Output of a DFT surrogate for possibly hypothetical materials (not calculations).

crystal	space group	method	E [GPa]
LiLaSe2	I41/amd	ML-r²SCAN+rVV10	59
Al4Ni5Sn4	P-43m, no. 215	ML-r2SCAN	149
Ag4Pt4O13	F-43m, no. 216	ML-r2SCAN	175
Fe3As2	R-3m, no. 166	ML-PBEsol	175
Ni5H4S2	I4/mmm, no. 139	ML-r2SCAN	105
CdNi2Ag4Te4O8	I4/mmm, no. 139	ML-r2SCAN	73
Sc6Ti16Mo3C9N14	P-62m, no. 189	ML-r2SCAN	448
LaInF6	R-3, no. 148	ML-r²SCAN+rVV10	38.6
CaMg2P2	I-4, no. 82	ML-r2SCAN	89
In2Ra5Pt2Se2	P-3m1, no. 164	ML-r²SCAN+rVV10	32.5
NaZn2Si2	I4/mmm	ML-r2SCAN	81
O3La4	R-3, no. 148	ML-r2SCAN	71
La3Ca2Pt3In	Amm2, no. 38	ML-r2SCAN	61
TmAu2In	Fm-3m, no. 225	ML-r2SCAN	68
Y5Au2Si2	Cmce, no. 64	ML-r2SCAN	74
Co2NbGe	Fm-3m	ML-r2SCAN	173